Estimates, from a fitted model

# ML-estimated band-gap energy [electron volts]; ML-estimated zero-frequency dielectric constant; ML-estimated bulk modulus [GPa]; ML-estimated hardness [GPa]
Na2P4Ni5O16: 4.40 7.2 102 7.2
La2Co1.92Al0.08S2O3: 1.56 20.6 93 5.0
Co0.18Al2.82InS6: 2.66 10.0 44.6 3.42
In2(CN2)3: 3.45 9.6 62 4.07
R-3 ZnZrO3: 5.27 20.7 173 8.2
Ca2CdTe0.3Se0.7O6: 3.79 12.8 119 5.7
AlInO3: 4.30 11.4 210 12.3
LiGdZrS4: 2.17 21.2 59 2.97